Output of a DFT surrogate for materials that may not exist (not calculations).

ML-r2SCAN with HSE06 band edges predicts that V(F) in magnesium hexafluorozirconate (MgZrF6) (No. 148) (remark: further charges may be stable) has an Ec − ε(+/0) of 2.10 eV.